Ga$_2$YSi (Pmn2$_1$) by ML-r2SCAN => phonon-limited resistivity at 300 K 27.4 μΩ cm
LiErTe$_2$ (I$\bar{4}$2d), antisite Te on the Er sublattice, in the growth that favours it most by ML-r²SCAN+rVV10 with HSE06 band edges (remark: further charges may be stable) => formation energy with Fermi level in mid gap 1.54 eV
calcium sulfide (100)/cobalt(II,III) oxide (110) interface by ML-r²SCAN+rVV10 with HSE06 band edges => valence offset (film less substrate) 0.61 eV
amorphous alumina/LuIr interface by ML-r2SCAN (remark: a learned potential made the glass) => unrelaxed work of separation 2.91 J/m²
melt-quenched amorphous 80ZnO-20ZrO$_2$ (mol%) by ML-r²SCAN+rVV10 (remark: a learned potential made the glass) => Young's modulus 98 GPa
CuAuGaAlTe$_4$ (I$\bar{4}$) by ML-HSE06 => predicted band gap 1.18 eV
amorphous S88Ta12 oxide by ML-HSE06 (remark: a learned potential made the glass) => predicted gap with tail states 4.85 eV
Rb2MoOBr5 (I4mm) by ML-r²SCAN+U => hole mass 3.4 m_e
TlCrTeO6 (P-31c) by ML-DD-RSH-CAM with spin-orbit coupling => predicted band gap 2.47 eV
SrZnAl$_2$S$_5$ (P2$_1$2$_1$2$_1$) by ML-r²SCAN+rVV10 => shear modulus 26.3 GPa
SrIn2O4 (Cccm) by ML-r2SCAN => predicted band gap 2.37 eV
TlLiNp$_2$S$_5$ (I4/mcm) by ML-r2SCAN => hole mass 2.97 m_e
4H-SiC–amorphous Bi$_{0.6}$B$_{0.4}$O$_{1.29}$N$_{0.14}$ interface by ML-r²SCAN with hybrid band edges (remark: a learned potential made the glass; this method failed a lab check) => electron barrier -0.17 eV
Ca$_2$Pt$_4$CuSi$_3$ (P$\bar{4}$m2) by ML-r2SCAN => plasma frequency 4.58 eV
NaBaNi (R-3m) by ML-r2SCAN => bulk modulus 12.6 GPa
melt-quenched amorphous Si$_{0.83}$In$_{0.17}$O$_{0.426}$N$_{0.993}$ by ML-r²SCAN with HSE06's shift (remark: a learned potential made the glass; this method failed a lab check) => predicted Tauc gap 3.83 eV
Cu2AuTaTe4 (P-42m), temperature: 300 by ML-r²SCAN+rVV10 => mean lattice thermal conductivity with one isotope of each element at 300 K by the Boltzmann equation in r2SCAN 3.3 W/(m K)
SmRh(110) contact on cubic zirconia(110) by ML-r²SCAN+rVV10 with HSE06 band edges (remark: this method failed a lab check; 4f levels left out) => electron barrier 0.96 eV
melt-quenched amorphous 56.1SiO$_2$-17Nb$_2$O$_5$-26.9HfO$_2$ (mol%) by ML-r²SCAN with HSE06's shift (remark: a learned potential made the glass; this method failed a lab check) => predicted Tauc gap 4.64 eV
silicon carbide (110) [F$\bar{4}$3m]/yttrium oxyorthogermanate (20$\bar{1}$) interface by ML-r²SCAN+rVV10 with HSE06 band edges => valence offset (film less substrate) 2.45 eV
LaIr$_3$C$_2$ (F$\bar{4}$3m) by ML-r2SCAN => phonon-limited resistivity at 300 K 84 μΩ cm
Ge3Sb4O12 (I-43d), Ge and Sb on each other's sites, charge: 0 by ML-r2SCAN => energy to exchange two nearby atoms 2.79 eV
Ba$_2$Mg$_3$F$_{10}$ (C2/m), S incorporated on the F sublattice, in the growth that favours it most by ML-r²SCAN with HSE06 band edges (remark: further charges may be stable) => formation energy with Fermi level in mid gap 2.95 eV
Ir$_9$CdSn$_8$Bi$_2$ (P$\bar{3}$m1) by ML-r2SCAN => predicted band gap 0.00 eV